Formula & Symmetry & Method & Electronic part of the relative permittivity (εel) \\
\hline
Sr6Y2Al4O15 & Imm2 & ML-r2SCANh & 3.3 \\
CsLiB2Se2S2 & P-1 & ML-DFT-HSE06 & 3.6 \\
orthorhombic Sr₂YThMg₄NbN₈ & Pmn2₁ & ML-DFT-r2SCAN & 5.8 \\
orthorhombic Cs₂Se₃ & Pnma & ML-DFT-HSE06 & 4.4 \\